According to an ML model of a learned potential, a-Te$_{0.76}$Ge$_{0.24}$ has a density of 5.34 g/cm³.
According to ML-r2SCAN meta-GGA, Ni$_{6}$Ge$_{9}$AsPt$_{16}$ (space group P4mm) has a formation energy of -0.36 eV per atom.
At the ML-HSE06 with spin–orbit coupling level, the InAlN (12.5% In)/AlGaN (6.25% Al) heterojunction on AlN(10$\bar{1}$0) (remark: this method failed a lab check) shows a hole barrier from the first layer into the second of -0.51 eV.
At the ML-r2SCAN+rVV10 level, a-Se$_{0.55}$Si$_{0.24}$As$_{0.21}$ (remark: a learned potential made the glass) shows a formation energy of -0.25 eV/atom.
According to an ML model of a dielectric-dependent hybrid with spin–orbit coupling, the Ba$_{0.5}$Sr$_{0.5}$Sn$_{0.25}$Ge$_{0.75}$O$_{3}$/Ba$_{0.5}$Sr$_{0.5}$Sn$_{0.25}$Ti$_{0.75}$O$_{3}$ heterojunction on PbTiO$_{3}$(001) (remark: this method failed a lab check) has an electron barrier from the first layer into the second of 1.53 eV.
At the ML-HSE06 hybrid DFT level, Sc$_{2}$YSrSe$_{4}$ (space group P4/mmm) shows an estimated band gap of 0.00 eV.
At the ML-r2SCAN meta-GGA level, Co$_{0.62}$Ta$_{0.3}$Ge$_{0.08}$ amorphous alloy (remark: a learned potential made the glass) shows a formation energy of 0.00 eV/atom.
At the ML-r2SCAN meta-GGA level, WLaNaO$_{5}$ (space group P4/nmm) shows a mean lattice thermal conductivity with one isotope of each element at 300 K by the Boltzmann equation in r2SCAN of 2.43 W/(m K).
At the ML-r2SCAN+rVV10 level, amorphous Hf91Al9 oxynitride with 45% N (remark: a learned potential made the glass) shows a Young's modulus of 167 GPa.
At the ML-r2SCAN meta-GGA level, the (0001) surface of Pt2TeSe4 (space group P31m) shows an adsorption energy of OH by r2SCAN of 1.10 eV.
According to an ML model of a learned potential, a-Sb$_{0.33}$Se$_{0.24}$Te$_{0.23}$Ga$_{0.2}$ has a density of 5.48 g/cm³.
According to ML-r2SCAN meta-GGA, the dilute limit of Mn doping in face-centered cubic platinum has a heat of solution from its element of -2.15 eV.
At the ML-r2SCAN meta-GGA level, ZrMn3B2 (space group P6/mmm) shows a phonon-limited resistivity at 300 K of 31.9 μΩ cm.
At the ML-r2SCAN+rVV10 level, a-Hf$_{0.76}$Pb$_{0.17}$Ti$_{0.07}$O$_{1.83}$ (remark: a learned potential made the glass) shows a Young's modulus of 114 GPa.
At the ML-r2SCAN+rVV10 level, Ir (111)/CoSi$_{2}$ (111) (fluorite structure) (remark: this method failed a lab check) shows a work of separation of 4.34 J/m².
At the ML-r2SCAN meta-GGA level, Ga$_{2}$CoY$_{6}$ (space group P$\bar{6}$2m) shows a plasma frequency of 2.22 eV.